Estimates for ideal, clean interfaces

Formula	Functional	Remark	W_sep [J m⁻²]
MoP(10-10) grown on Xe(100)	surrogate r2SCAN+rVV10	this method failed a lab check: work of separation	0.19
Co2MnGa(100) grown on CrB4(101)	surrogate r2SCAN+rVV10	-	4.68